Machine-learning estimates:

Within ML-DFT-r2SCAN, Sr3MoO6 [Cmc21] is found to have a low-frequency dielectric constant of 10. the (130) Ti4InN2 surface [Cmcm] was studied in ML-BEEF-vdW, on RPBE's structures, where its adsorption energy ΔE_H calculated with the BEEF-vdW functional equals -1.0 eV. the (100) W6PCl17 surface [C2] was studied in ML-r²SCAN+U+rVV10, where its surface energy per unit area equals 0.2 J/m2. Within ML-r²SCAN with HSE06 band edges, TiGa3 in contact with F-terminated diamond(110) (remark: this method failed a lab check) is found to have a Schottky barrier height for electrons of 0.9 eV. Within ML-DFT-r2SCAN, a-Al0.82Ta0.18O1.68 (remark: a learned potential made the glass) is found to have an E_form of -3.1 eV per atom. a ZnTe/MgSe1−xTex (x = 0.125) heterostructure on a (001) Zn0.25Cd0.75Se substrate was studied in ML-HSE06+SOC (remark: this method failed a lab check), where its conduction band offset Ec(MgSe0.875Te0.125) − Ec(ZnTe) equals -0.4 eV. Within ML-DFT-HSE06, HfNb2As [Cmcm] is found to have a predicted VBM–CBM gap of 0.0 eV. Within ML-r²SCAN+rVV10, bilayer LiIO2 (remark: this method failed a lab check) is found to have an energy per unit area required to separate the layers of 0.42 J/m2. Within ML-DFT-r2SCAN, SrMgGaBi2 [I-4m2] is found to have a bare plasma frequency ωpl of 3.8 eV. Within ML-r²SCAN+rVV10, C7H9AuN4S2 [P-1] is found to have a me* of 2.6 m_e. Within ML-r²SCAN+rVV10, trigonal SrMg2Bi2(0001)/tetragonal Ca4Sb2O(001) (remark: this method failed a lab check) is found to have a work per unit area to separate the interface into two free surfaces of 0.9 J/m2. amorphous Ga70In19Zn11 oxide was studied in ML-DFT-r2SCAN (remark: a learned potential made the glass), where its static dielectric constant ε0 equals 12. PrPdGa2 [Cmcm] was studied in ML-DFT-r2SCAN, where its formation energy equals -0.8 eV per atom. amorphous Si54La29Y17 oxide was studied in an ML model of a learned potential, where its mass density ρm equals 4.1 g/cm^3. Within ML-HSE06+SOC, an In0.375Ga0.625As0.8125Sb0.1875/AlAs1−xPx (x = 0.4375) heterostructure on a (001) InP substrate (remark: this method failed a lab check) is found to have a conduction band offset Ec(AlAs0.5625P0.4375) − Ec(In0.375Ga0.625As0.8125Sb0.1875) of 0.3 eV. Within an ML model of a dielectric-dependent hybrid+SOC, a β-(InxGa1−x)2O3 (x = 0.125)/β-(AlxGa1−x)2O3 (x = 0.75) heterostructure on a (010) β-Al0.25In0.25Ga1.5O3 substrate (remark: this method failed a lab check) is found to have a conduction band offset Ec(β-Al1.5Ga0.5O3) − Ec(β-In0.25Ga1.75O3) of 1.6 eV. Mg4CuBe4AlSi10P20 [I-4] was studied in ML-DFT-r2SCAN, where its predicted VBM–CBM gap equals 1.3 eV. Within ML-r²SCAN+rVV10, Ni2Al5Te2 [P42] is found to have a predicted VBM–CBM gap of 0.0 eV. SiO2/HfO2 (amorphous, oxide dipole layer with La/Pb = 75/25) was studied in ML-DFT-r2SCAN (remark: a learned potential made the glass; this method failed a lab check; the HfO2 is largely crystalline), where its change in threshold voltage equals -0.74 V. Within ML-r²SCAN+rVV10, ScIn3Se6 [P21/m] is found to have a shear modulus μ of 20 GPa. Within ML-DFT-r2SCAN, the (1-11) Zn12ZrGe5O24 surface [P1] is found to have an IP of 6.8 eV. Within ML-DFT-r2SCAN, the (10-1) surface of Al7RhO12 [P-1] is found to have an IP of 5.4 eV. W(110) on Sr-ended SrMoO3(001) (cubic perovskite structure) was studied in ML-r²SCAN+rVV10 (remark: this method failed a lab check), where its reversible work per unit area to separate the interface into two free surfaces equals 1.5 J/m2. Within ML-DFT-r2SCAN, ZrCu2 [I4/mmm] is found to have a bulk modulus B of 139 GPa. In0.0625Ga0.9375Sb/InP on GaAs(001) was studied in ML-HSE06+SOC (remark: this method failed a lab check), where its conduction band offset Ec(InP) − Ec(In0.0625Ga0.9375Sb) equals -0.2 eV. The (010) surface of Hf4MnN2 [Cmcm] was studied in ML-DFT-r2SCAN, where its surface energy per unit area equals 2.3 J/m2. Within ML-DFT-r2SCAN, the Ta(O) alloy at 500 K is found to have a ΔG_seg (bulk → GB) of -1.4 eV. Within ML-DFT-r2SCAN, neutral V(Ge) in RhGe4 [P3121] (Ge-rich) is found to have a formation energy of 0.6 eV. the interface between Ag(001) and calcium hexaboride-type YB6(111) was studied in ML-r²SCAN+rVV10 (remark: this method failed a lab check), where its reversible work per unit area to separate the interface into two free surfaces equals 1.4 J/m2. monolayer SnSe on NiSi2(111) was studied in ML-r²SCAN+rVV10, where its work of adhesion W_adh for rigid separation equals 1.0 J/m2. orthorhombic ScAlN2(100) [wurtzite (11-20)] covered by α-SnWO4(010) was studied in ML-r²SCAN+rVV10 with HSE06 band edges, where its valence band offset Ev(SnWO4) − Ev(ScAlN2) equals 0.1 eV. the Au(H) alloy at 700 K was studied in ML-DFT-r2SCAN, where its ΔG_seg (bulk → GB) equals -0.1 eV.